Estimated by a model fitted to DFT

{"formula": "tetragonal CoPt(100) deposited on trigonal SiO2(10-10)", "xc": "surrogate r²SCAN+rVV10", "remark": "this method failed a lab check: work of separation", "interface separation energy [J m-2]": 2.25}
{"formula": "Pt3Sn(111) on TaC(001) (rock salt structure)", "xc": "surrogate r²SCAN+rVV10", "remark": "this method has passed no lab check, and failed one on pairs that react", "work of interfacial separation per unit area [J m-2]": 2.52}
{"formula": "P4/nmm LaOF(101) on P4/mmm K2PtCl4(100)", "xc": "surrogate r²SCAN+rVV10", "interface separation energy [J m-2]": 0.32}
{"formula": "TaN(11-20) [P-62m] deposited on orthorhombic TlF3(010)", "xc": "surrogate r²SCAN+rVV10", "remark": "this method failed a lab check: work of separation", "interface separation energy [J m-2]": 2.08}
{"formula": "cubic Ni(111) deposited on trigonal Ti6O(10-10)", "xc": "surrogate r²SCAN+rVV10", "interface separation energy [J m-2]": 4.42}
{"formula": "Tl(0001) on top of TiC(110)", "xc": "surrogate r²SCAN+rVV10", "remark": "this method has passed no lab check, and failed one on pairs that react", "work of interfacial separation per unit area [J m-2]": 1.78}
{"formula": "Pm-3m Ni3Si(100) on Pbcn W2C(111)", "xc": "surrogate r²SCAN+rVV10", "interface separation energy [J m-2]": 5.1}
{"formula": "orthorhombic Co2Si(100) deposited on rhombohedral PdCoO2(0001)", "xc": "surrogate r²SCAN+rVV10", "interface separation energy [J m-2]": 4.73}